Estimates for ideal, clean interfaces

Compound, Method, Interfacial work of separation [J m-2]
P4/nmm NdOCl(001) with a P4/mmm K2PdCl4(100) overlayer, ML-r2SCAN+rVV10, 0.1